Machine-learning estimates, not calculations

With ML-r²SCAN+rVV10, we obtain for rhombohedral arsenic (0001) on hexagonal palladium silicide (0001) a work of interfacial separation of 1.51 J/m^2.

Calculations on I4/m Ti4O5(100) on C2 Ni5Ge3(100) with ML-r²SCAN+rVV10 yield a work of interfacial separation of 2.94 J/m^2.

Calculations on rhombohedral nickel subsulfide (10-11) on perovskite calcium stannate (010) with ML-r²SCAN+rVV10 (remark: this method failed a lab check: work of separation) yield a work of interfacial separation of 1.42 J/m^2.

With ML-r²SCAN+rVV10, we obtain for orthorhombic chromium monoboride (021) on orthorhombic titanium digermanide (010) a work of interfacial separation of 3.41 J/m^2.